Task: estimate the ML-DFT (r2SCAN) result for a stack with a mixed oxide of actinium (50%) and tin (50%) between amorphous SiO₂ and amorphous HfO₂ (remark: a learned potential made the glass; this method failed a lab check; the HfO2 is largely crystalline).
Answer: threshold voltage shift -0.40 V

Q: What does ML-r²SCAN+U give for Ca2ScPO6 [P21/c]?
A: The CBM effective mass is 1.3 m₀.

Q: What does ML-DFT (r2SCAN) give for a stack with a mixed oxide of titanium (75%) and dysprosium (25%) between amorphous SiO₂ and amorphous HfO₂ (remark: a learned potential made the glass; this method failed a lab check; the HfO2 is largely crystalline)?
A: The threshold voltage shift is -0.12 V.

Q: What does ML-r²SCAN+rVV10 give for Bi₃P [#160]?
A: The estimated band-gap energy is 0.0 eV.

Task: estimate the ML-r²SCAN+rVV10 with HSE06 band edges result for orthorhombic Ca₂Ga₂O₅ (010)/palmierite-type Sr₃V₂O₈ (011̄2).
Answer: VBO (Ca₂Ga₂O₅ relative to Sr₃V₂O₈) 1.0 eV

Q: What does ML-r²SCAN+rVV10 give for indium-tin-germanium-selenium glass (39 at.% In, 13 at.% Sn, 19 at.% Ge and 29 at.% Se) (remark: a learned potential made the glass)?
A: The per-atom formation energy is -0.2 eV per atom.

Q: What does ML-DFT (r2SCAN) give for the dilute limit of As doping in Cu (copper)?
A: The solution energy referenced to the solute's elemental chemical potential is 0.4 eV.

Q: What does ML-DFT (r2SCAN) give for Sc₂Se₂Zr(001) [#139]?
A: The vacuum work function is 3.6 eV.

Q: What does an ML model of a dielectric-dependent hybrid with spin–orbit coupling give for the interface of β-Al₀.₅In₀.₂₅Ga₁.₂₅O₃ with β-(AlₓIn₁₋ₓ)₂O₃ (x = 0.75), strained to β-Al₀.₂₅Ga₁.₇₅O₃ (010) (remark: this method failed a lab check)?
A: The CBO (β-Al₁.₅In₀.₅O₃ relative to β-Al₀.₅In₀.₂₅Ga₁.₂₅O₃) is 0.6 eV.

Task: estimate the ML-HSE06 with spin–orbit coupling result for the interface of AlₓGa₁₋ₓSb (x = 0.625) with InₓAl₁₋ₓAs (x = 0.875), strained to Al₀.₅₆₂₅Ga₀.₄₃₇₅Sb (001) (remark: this method failed a lab check).
Answer: CBO (In₀.₈₇₅Al₀.₁₂₅As relative to Al₀.₆₂₅Ga₀.₃₇₅Sb) -1.2 eV

Q: What does ML-r²SCAN with HSE06's shift give for Si₂₈.₈Hf₈.₆O₃₈.₂N₂₄.₄ glass (remark: a learned potential made the glass; this method failed a lab check)?
A: The estimated Tauc gap is 4.3 eV.

Q: What does ML-DFT (r2SCAN) give for GaIr₂S₄Te₂Y [#51]?
A: The bulk modulus is 86 GPa.

Task: estimate the ML-r²SCANh result for As₆NdO₁₆ [#8].
Answer: ε∞ 3.3

Q: What does ML-DFT (r2SCAN) give for HfLa₂Te₅(100) [#62]?
A: The γ_surf is 0.5 J/m^2.

Task: estimate the ML-r²SCAN+rVV10 result for silicon-antimony-tellurium glass (59 at.% Si, 22 at.% Sb and 19 at.% Te) (remark: a learned potential made the glass).
Answer: mass density (ρ) 4.2 g/cm³

Q: What does ML-r²SCAN+rVV10 with HSE06 band edges give for Os(0001) on YAlO3(100) (orthorhombic perovskite structure)?
A: The n-SBH is 3.5 eV.